| Compound | Space group | Case | Method | Remark | Result |
|---|---|---|---|---|---|
| YScO3 | Pnma | Mg on Y's site | ML-r2SCAN with HSE06 band edges | further charges may be stable | trap level Et − Ev (0/-1) 0.84 eV |
| KAlCr2O8 | C2/m | (11-2) surface, from the bulk band edges | ML-r2SCAN | - | E_vac − E_VBM 8.12 eV |